ML estimates for real and hypothetical materials (not simulated directly).

B$_4$La$_3$P$_2$Rh$_3$ (P4mm) by ML-r²SCAN → electron-phonon resistivity at 300 K 43.0 μΩ cm
Fe-Ni compound Fe$_7$Ni (Im$\bar{3}$m) by ML-GGA-PBEsol → electron-phonon resistivity at 300 K 7.1 μΩ cm
Zr8N8HI8 (Pmm2) by ML-GGA-PBEsol → electron-phonon resistivity at 300 K 56 μΩ cm
Pt-Ti-Ga compound Pt$_2$TiGa (Pmmn) by ML-r²SCAN → electron-phonon resistivity at 300 K 55 μΩ cm
Au$_3$Ir$_7$Si$_4$Zn$_6$ (Cmmm) by ML-r²SCAN → electron-phonon resistivity at 300 K 18.0 μΩ cm
Sc-Rh-In compound ScRh$_5$In$_4$ (P4/mmm) by ML-GGA-PBEsol → electron-phonon resistivity at 300 K 10.6 μΩ cm
nickel ruthenium germanide NiRuGe$_2$ (P2$_1$/m) by ML-r²SCAN → electron-phonon resistivity at 300 K 31.8 μΩ cm
cesium sodium chloride CsNa$_8$Cl (R3m) by ML-r²SCAN → electron-phonon resistivity at 300 K 11.7 μΩ cm
Ca-Ni-In compound Ca$_3$Ni$_4$In$_2$ (C2/m) by ML-r²SCAN → electron-phonon resistivity at 300 K 22.8 μΩ cm
titanium barium aluminum carbide TiBa$_2$AlC$_2$ (P6$_3$/mmc) by ML-r²SCAN → electron-phonon resistivity at 300 K 51 μΩ cm
Ba-Al compound BaAl$_2$ (Fm$\bar{3}$m) by ML-r²SCAN → electron-phonon resistivity at 300 K 47 μΩ cm
Ba6P2O (P21/c) by ML-GGA-PBEsol → electron-phonon resistivity at 300 K 213 μΩ cm
copper rhodium oxide Cu$_6$RhO$_8$ (P$\bar{1}$) by ML-r²SCAN → electron-phonon resistivity at 300 K 63 μΩ cm
CoIn$_4$Ir$_5$PtRh$_5$ (R3m) by ML-r²SCAN → electron-phonon resistivity at 300 K 30.3 μΩ cm
Ca-Pt-In compound Ca$_4$Pt$_2$In$_5$ (P2/m) by ML-r²SCAN → electron-phonon resistivity at 300 K 27.1 μΩ cm
yttrium chromium silicide Y$_7$CrSi$_{24}$ (P$\bar{3}$) by ML-r²SCAN → electron-phonon resistivity at 300 K 70 μΩ cm
In$_2$Ir$_5$LiScTi (Cmmm) by ML-r²SCAN → electron-phonon resistivity at 300 K 6.6 μΩ cm
chromium nickel carbide CrNiC (P2$_1$/m) by ML-r²SCAN → electron-phonon resistivity at 300 K 32.5 μΩ cm
sodium silver uranium sulfide NaAgUS$_3$ (P2$_1$/m) by ML-PBEsol with spin–orbit coupling → electron-phonon resistivity at 300 K 117 μΩ cm
lithium nickel germanide LiNi$_2$Ge (Fm$\bar{3}$m) by ML-r²SCAN → electron-phonon resistivity at 300 K 9.2 μΩ cm
Mn-Ni-Rh-Sn compound MnNiRhSn (F$\bar{4}$3m) by ML-r²SCAN → electron-phonon resistivity at 300 K 13.5 μΩ cm
BeGe$_3$Mg$_2$Ru$_4$ (R$\bar{3}$m) by ML-PBEsol with spin–orbit coupling → electron-phonon resistivity at 300 K 32.0 μΩ cm
cobalt calcium selenide Co$_5$Ca$_4$Se (P$\bar{3}$) by ML-r²SCAN → electron-phonon resistivity at 300 K 43.5 μΩ cm
La-Ag compound La$_3$Ag (Pm$\bar{3}$m) by ML-r²SCAN → electron-phonon resistivity at 300 K 96 μΩ cm